Q: What does an ML model of a dielectric-dependent hybrid+SOC give for the β-In₀.₅Al₁.₅O₃/β-Al₁.₂₅In₀.₂₅Ga₀.₅O₃ heterojunction (substrate: β-Al₀.₅In₀.₂₅Ga₁.₂₅O₃(001)) (remark: this method failed a lab check)?
A: The valence-band offset (β-Al₁.₅In₀.₅O₃ minus β-Al₁.₂₅In₀.₂₅Ga₀.₅O₃) is -0.05 eV.

Task: estimate the ML-HSE06+SOC result for In0.3125Al0.6875As/GaAs0.3125Sb0.6875 on InP(001) (remark: this method failed a lab check).
Answer: conduction-band offset (GaAs₀.₃₁₂₅Sb₀.₆₈₇₅ minus In₀.₃₁₂₅Al₀.₆₈₇₅As) -0.17 eV

Q: What does ML-r2SCAN+rVV10 give for cubic MgAu(110) on tetragonal CuGaS₂(101) (remark: this method failed a lab check)?
A: The work of separation per unit area is 1.13 J m⁻².

Task: estimate the ML-r2SCAN+rVV10 with HSE06 band edges result for a film of orthorhombic RuP₂(001) on tetragonal Rb₂HgO₂(001).
Answer: valence-band offset (RuP₂ minus Rb₂HgO₂) 0.85 eV

Task: estimate the ML-r2SCAN result for As₁₆Sb₃₄Se₅₀ glass (at.%) (remark: a learned potential made the glass).
Answer: ε(0) 24.4

Q: What does ML-r2SCAN+rVV10 give for PdGa₂Se₄ (space group Fd3̄m)?
A: The formation energy per atom is -0.43 eV per atom.

Task: estimate the ML-r2SCAN with HSE06 band edges result for the point defect Oᵢ in RbY₃Hf₂O₉ (space group P2₁) (under the most favorable growth conditions for the defect) (remark: further charges may be stable).
Answer: formation energy for E_F in the middle of the band gap 0.34 eV

Task: estimate the ML-r2SCAN result for the (0001) surface of Mn3K2OS (space group R3m).
Answer: ΔE_H* (r2SCAN) -0.32 eV